Machine-learning estimates, not calculations

| crystal | symmetry | system | theory | result |
|---|---|---|---|---|
| β-Si3N4 | P63/m | Ge on Si's site next to interstitial Li | estimated HSE06 | pair binding energy for Ge_Si^{0} + Li_i^{+1} ⇌ (Ge_Si–Li_i)^{+1} (energy released on pairing) 0.09 eV |
| monoclinic Ga2O3 | - | complex formed by lithium incorporated on the gallium sublattice and manganese incorporated on the gallium sublattice | ML-HSE06 | pair binding energy for Li_Ga^{-1} + Mn_Ga^{+1} ⇌ (Li_Ga–Mn_Ga)^{0} (energy released on pairing) 1.04 eV |
| anatase TiO2 | - | complex formed by fluorine incorporated on the oxygen sublattice and magnesium incorporated on the titanium sublattice | ML-predicted HSE06 | pair binding energy for Fermi level in the middle of the gap (energy released on pairing) 0.39 eV |
| 4H-SiC | - | complex formed by gold incorporated on the silicon sublattice and potassium incorporated on the carbon sublattice | ML-estimated HSE06 | pair binding energy for Au_Si^{-1} + K_C^{0} ⇌ (Au_Si–K_C)^{-1} (energy released on pairing) 2.79 eV |
| cubic diamond (C) | - | antimony–vacancy pair | ML-estimated HSE06 | pair binding energy for Sb_C^{+1} + v_C^{0} ⇌ (Sb_C–v_C)^{+1} (energy released on pairing) 7.89 eV |
| Ge-I | - | complex formed by a phosphorus substitutional and nitrogen at an interstitial site | ML-estimated HSE06 | pair binding energy for neutral pair from neutral constituents (energy released on pairing) 1.12 eV |
| cuprite (Cu2O) | - | complex formed by potassium incorporated on the copper sublattice and carbon at an interstitial site | ML-predicted HSE06 | pair binding energy for K_Cu^{0} + C_i^{0} ⇌ (K_Cu–C_i)^{0} (energy released on pairing) 0.43 eV |
| monoclinic HfO2 | P2_1/c | complex formed by indium incorporated on the hafnium sublattice and a missing hafnium atom | surrogate HSE06 | pair binding energy for In_Hf^{-1} + v_Hf^{0} ⇌ (In_Hf–v_Hf)^{-1} (energy released on pairing) 0.23 eV |
| cubic ZnTe | F-43m | complex formed by hydrogen at an interstitial site and nickel at an interstitial site | ML-estimated HSE06 | pair binding energy for neutral pair from neutral constituents (energy released on pairing) 1.33 eV |
| monoclinic ZrO2 | - | complex formed by carbon incorporated on the oxygen sublattice and lutetium incorporated on the zirconium sublattice | ML-estimated HSE06 | pair binding energy for neutral pair from neutral constituents (energy released on pairing) 2.93 eV |
| 2H-WS2 | P6_3/mmc | complex formed by rhenium incorporated on the tungsten sublattice and sodium at an interstitial site | ML-estimated HSE06 | pair binding energy for Fermi level at the conduction band minimum (energy released on pairing) 0.44 eV |
| monoclinic ordered Hf0.5Zr0.5O2 | Pc | complex formed by cadmium incorporated on the zirconium sublattice and copper incorporated on the hafnium sublattice, an ordered alloy | ML-estimated HSE06 | pair binding energy for Cd_Zr^{0} + Cu_Hf^{-1} ⇌ (Cd_Zr–Cu_Hf)^{-1} (energy released on pairing) 1.01 eV |
| alpha-quartz GeO2 | P3_121 | complex formed by carbon incorporated on the germanium sublattice and a missing germanium atom | estimated HSE06 | pair binding energy for neutral pair from neutral constituents (energy released on pairing) 0.97 eV |
| cubic BN | - | complex formed by barium incorporated on the boron sublattice and scandium incorporated on the boron sublattice | surrogate HSE06 | pair binding energy for Ba_B^{+1} + Sc_B^{0} ⇌ (Ba_B–Sc_B)^{+1} (energy released on pairing) 0.99 eV |
| diamond cubic Si | Fd-3m | vanadium (V, which isn't a vacancy) on Si's site next to interstitial Li | ML-predicted HSE06 | pair binding energy for neutral pair from neutral constituents (energy released on pairing) 0.91 eV |
| bixbyite In2O3 | - | complex formed by chlorine incorporated on the oxygen sublattice and a missing oxygen atom | ML-predicted HSE06 | pair binding energy for Cl_O^{+1} + v_O^{+2} ⇌ (Cl_O–v_O)^{+3} (energy released on pairing) -0.49 eV |
| alpha-quartz SiO2 | P3_221 | complex formed by iron incorporated on the silicon sublattice and yttrium incorporated on the silicon sublattice | ML-estimated HSE06 | pair binding energy for Fe_Si^{0} + Y_Si^{0} ⇌ (Fe_Si–Y_Si)^{0} (energy released on pairing) 1.04 eV |
| zinc-blende InP | F-43m | complex formed by carbon incorporated on the indium sublattice and sulfur incorporated on the phosphorus sublattice | ML-predicted HSE06 | pair binding energy for Fermi level at the conduction band minimum (energy released on pairing) 1.16 eV |
| tetragonal SrTiO3 | I4/mcm | complex formed by silicon incorporated on the oxygen sublattice and cobalt at an interstitial site | estimated HSE06 | pair binding energy for neutral pair from neutral constituents (energy released on pairing) 1.2 eV |
| zinc-blende AlAs | F-43m | complex formed by oxygen incorporated on the arsenic sublattice and manganese at an interstitial site | ML-predicted HSE06 | pair binding energy for O_As^{-1} + Mn_i^{0} ⇌ (O_As–Mn_i)^{-1} (energy released on pairing) 0.98 eV |
| 2H-MoS2 | - | complex formed by aluminum incorporated on the molybdenum sublattice and sodium incorporated on the molybdenum sublattice | estimated HSE06 | pair binding energy for Fermi level at the valence band maximum (energy released on pairing) 1.05 eV |
| zircon-type HfSiO4 | - | complex formed by arsenic incorporated on the silicon sublattice and iron incorporated on the silicon sublattice | ML-HSE06 | pair binding energy for Fermi level at the valence band maximum (energy released on pairing) -0.68 eV |
| tetragonal rutile SnO2 | - | complex formed by lanthanum incorporated on the tin sublattice and nitrogen incorporated on the oxygen sublattice | ML-predicted HSE06 | pair binding energy for La_Sn^{-1} + N_O^{+4} ⇌ (La_Sn–N_O)^{+3} (energy released on pairing) 2.25 eV |
| wurtzite AlN | P63mc | Ba on Al's site next to Sn on Al's site | ML-estimated HSE06 | pair binding energy for neutral pair from neutral constituents (energy released on pairing) 3.75 eV |